Neural-network predictions for known or invented materials (not first-principles results).

compound  space group  system  functional  remark  result
La2Zn2O5  Cc  (021) surface  ML-r2SCAN  -  surface energy 1.02 J/m²
Hf2Ni on H-terminated diamond(111)  -  -  ML-r2SCAN  -  interface energy 0.82 J/m²
amorphous Nb44Co34B22  -  -  ML-r2SCAN  a learned potential made the glass; the modulus is about 15% above a fully relaxed glass's  Young's modulus 180 GPa
orthorhombic K2 Mn2 O15 Si4 Sn4  Imm2, #44  -  ML-r²SCAN+U and HSE06  -  static dielectric constant 10.0
orthorhombic Ag1 Cs2 P1  Cmcm, #63  -  ML-HSE06  -  estimated band gap 1.62 eV
Y3RhGa5  P-62m  -  ML-r2SCAN  -  bulk modulus 94 GPa
rhombohedral SnSb2Te4 (0001) on top of cubic AgBr (100)  -  -  ML-r²SCAN+rVV10 with HSE06 band edges  -  valence offset (film less substrate) 0.57 eV
orthorhombic Ca3 S7 Sn2(201) surface  Pbam, #55  -  ML-r2SCAN  -  adsorption energy of H by r2SCAN -0.30 eV
SnGe2Si  P-4m2  Si vacancy  ML-r²SCAN with HSE06 band edges  further charges may be stable  transition level above valence band (0/-1) 0.29 eV
junction between Y0.5Bi0.5LuO3 and BaSnO3 on Ba0.5Sr0.5ZrO3(001)  -  -  an ML model of a dielectric-dependent hybrid+SOC  this method failed a lab check  electron barrier from the first layer into the second -2.59 eV
tetragonal Cd2 Mg1 Se2 Te1  I-4m2, #119  V_Te  ML-HSE06  further charges may be stable  transition level above valence band (0/-1) 1.98 eV
monoclinic Cl2 Hg1 O2 Pb2  C2/m, #12  -  ML-r2SCAN  -  electronic permittivity by r2SCAN 4.96
amorphous Lu50Hf41Si9 oxide  -  -  ML-r²SCAN with HSE06's shift  a learned potential made the glass; this method failed a lab check  estimated Tauc gap 5.54 eV
TaN (100)/1L MoSi2N4 junction  -  -  ML-r²SCAN+rVV10  -  unrelaxed work of separation 0.85 J/m²
Na2Cu2PuTe4  C2/m  -  ML-r²SCAN+rVV10  -  estimated band gap 0.00 eV
amorphous Ba0.5Zr0.5O1.29N0.14 on Si  -  -  ML-r²SCAN with hybrid band edges, after melting in r²SCAN  this method failed a lab check  electron barrier 1.31 eV
amorphous Si57Cu26Ta17 oxide  -  -  ML-r2SCAN  a learned potential made the glass  static dielectric constant 6.80
orthorhombic Cu3 Na4 Sc3 Se5 Sr3 Te6  Cmcm, #63  -  ML-HSE06  -  electronic permittivity 6.98
orthorhombic Ca3 F12 Li4 Na2  Fmm2, #42  -  ML-r2SCAN  -  hole mass 8.6 m_e
tetragonal Cr1 Ge2 O6  P42/mnm, #136  -  ML-HSE06  -  formation energy -1.78 eV per atom
K (110) coating on ZnF2 (110)  -  -  ML-r²SCAN+rVV10 with HSE06 band edges  -  electron barrier 0.22 eV
triclinic As1 Co1 O5 Sc1(100) surface  P-1, #2  from the bulk band edges  ML-HSE06  -  ionization potential 7.33 eV
Hf3Ag7  C2/m  -  ML-r2SCAN  -  estimated band gap 0.00 eV
tetragonal Ge1 Mg1 Mn1 Ru1  I-4m2, #119  -  ML-r2SCAN  -  estimated band gap 0.00 eV